Machine-learning estimates, not calculations

When Pm-3m ZrRh3(110) on I4/mcm Mo5Si3(110) is calculated with ML-predicted r²SCAN+rVV10, the W_sep is 4.74 J m-2.
When Au(111) on PbBr2(100) is calculated with ML-predicted r²SCAN+rVV10 (remark: this method failed a lab check: work of separation), the W_sep is 0.36 J m-2.
We ran ML-predicted r²SCAN+rVV10 on cubic GaN(100) on InSb(100) and found that its W_sep is 2.43 J m-2.
When AlB2-type YSi2(10-10) on IrSi(101) is calculated with ML-predicted r²SCAN+rVV10, the W_sep is 2.62 J m-2.
When Ag(110) on LaRh(010) is calculated with ML-predicted r²SCAN+rVV10, the W_sep is 2.06 J m-2.
When Pm-3m PrCd(110) on Fm-3m TiN(100) is calculated with ML-predicted r²SCAN+rVV10, the W_sep is 1.49 J m-2.
We ran ML-predicted r²SCAN+rVV10 on LaMg3(100) on HoTe(100) and found that its W_sep is 1.21 J m-2.
We ran ML-predicted r²SCAN+rVV10 on Mo(110) on Nb-ended Nb2AlC(0001) (211 MAX structure) (remark: this method has passed no lab check, and failed one on pairs that react) and found that its W_sep is 5.39 J m-2.
We ran ML-predicted r²SCAN+rVV10 on RuAs2(001) on cubic ZrO2(111) and found that its W_sep is 1.02 J m-2.
We ran ML-predicted r²SCAN+rVV10 on Hf3AlN(021) on ThIr5(10-10) and found that its W_sep is 5.57 J m-2.
When BaNbO3(100) on ThOSe(001) is calculated with ML-predicted r²SCAN+rVV10 (remark: this method failed a lab check: work of separation), the W_sep is 1.33 J m-2.
We ran ML-predicted r²SCAN+rVV10 on Fm-3m LaS(100) on Fm-3m LiH(100) (remark: this method failed a lab check: work of separation) and found that its W_sep is 0.34 J m-2.
When Pm-3m AuZn(100) on C2/m NbTe2(10-1) is calculated with ML-predicted r²SCAN+rVV10, the W_sep is 0.74 J m-2.
We ran ML-predicted r²SCAN+rVV10 on ScB12(100) on WP2(010) and found that its W_sep is 1.91 J m-2.
We ran ML-predicted r²SCAN+rVV10 on Fd-3m HfMo2(100) on R-3c LaCuO3(10-14) and found that its W_sep is 5.63 J m-2.
We ran ML-predicted r²SCAN+rVV10 on ZnAl2O4(100) on Ge(100) and found that its W_sep is 1.83 J m-2.
We ran ML-predicted r²SCAN+rVV10 on P6/mmm YCu5(11-21) on Fm-3m Ar(111) (remark: this method failed a lab check: work of separation) and found that its W_sep is 0.18 J m-2.
When Fm-3m ThN(100) on Im-3 IrAs3(100) is calculated with ML-predicted r²SCAN+rVV10 (remark: this method failed a lab check: work of separation), the W_sep is 2.18 J m-2.
When ScRh3(100) on ZrRu(100) is calculated with ML-predicted r²SCAN+rVV10, the W_sep is 5.37 J m-2.
When Pm-3m NdHg(110) on Cmcm VB(010) is calculated with ML-predicted r²SCAN+rVV10, the W_sep is 3.05 J m-2.
We ran ML-predicted r²SCAN+rVV10 on Ni2Si(001) on Be(0001) and found that its W_sep is 3.28 J m-2.
When TmAu(110) on CrB(021) is calculated with ML-predicted r²SCAN+rVV10, the W_sep is 3.62 J m-2.
When CuZn(110) deposited on rutile-structured MgF2(101) is calculated with ML-predicted r²SCAN+rVV10 (remark: this method failed a lab check: a work of adhesion's change between two substrates), the W_sep is 0.41 J m-2.
When PtSi(011) on MoSi2(101) is calculated with ML-predicted r²SCAN+rVV10, the W_sep is 2.66 J m-2.
When SrHg(110) on Mo3Al2C(110) is calculated with ML-predicted r²SCAN+rVV10, the W_sep is 2.14 J m-2.
When P4/mbm YB4(110) on C2/m CuAl(10-1) is calculated with ML-predicted r²SCAN+rVV10, the W_sep is 3.5 J m-2.
When Nb3Ge(110) on Cr2AlC(10-10) is calculated with ML-predicted r²SCAN+rVV10, the W_sep is 3.67 J m-2.
We ran ML-predicted r²SCAN+rVV10 on Nb2GaC(10-10) on NiF2(110) (remark: this method failed a lab check: work of separation) and found that its W_sep is 1.2 J m-2.
We ran ML-predicted r²SCAN+rVV10 on InTaO4(110) on CaAgAs(10-10) and found that its W_sep is 1.47 J m-2.
We ran ML-predicted r²SCAN+rVV10 on Cmcm CrB(010) on Cmmm Ta5B6(010) and found that its W_sep is 6.05 J m-2.
When MoSi2(101) on BeO2H2(101) is calculated with ML-predicted r²SCAN+rVV10 (remark: this method failed a lab check: work of separation), the W_sep is 0.79 J m-2.
When Rb2Se(110) on InGaP2(100) [zincblende (110)] is calculated with ML-predicted r²SCAN+rVV10, the W_sep is 0.7 J m-2.